Estimated by a model fitted to DFT

| compound | case | method | remark | result |
|---|---|---|---|---|
| baddeleyite-type HfO2 | K(Hf)-Mg(Hf) | ML-estimated HSE06 | shallow levels aren't counted | trap level Et − Ev (3−/4−) 2.7 eV |
| 4H-SiC | Cd(Si)-Cl(C) | ML-predicted HSE06 | - | Eb (p-type limit, EF = Ev, positive = bound) 1.69 eV |
| monoclinic ZrO2 | Y(Zr)-V(Zr) | ML-predicted HSE06 | - | Eb (n-type limit, EF = Ec, positive = bound) -0.5 eV |